Machine-learning estimates, not calculations

At the ML-estimated r2SCAN+rVV10 level, P42/mnm ZnF2(110) on F-43m AlP(110) shows an ideal work of separation (W_sep) of 1.53 J/m2.
At the ML-estimated r2SCAN+rVV10 level, a fcc Ag(111)/cubic InAs(110) junction (remark: this method failed a lab check: work of separation) shows an ideal work of separation (W_sep) of 1.11 J/m2.
At the ML-estimated r2SCAN+rVV10 level, a rhombohedral B13C2(0001)/hexagonal MoS2(0001) junction (remark: this method failed a lab check: work of separation) shows an ideal work of separation (W_sep) of 1.25 J/m2.
According to ML-estimated r2SCAN+rVV10, a cubic Co2MnSi(110)/monoclinic Ga2O3(100) junction (remark: this method failed a lab check: work of separation) has an ideal work of separation (W_sep) of 0.93 J/m2.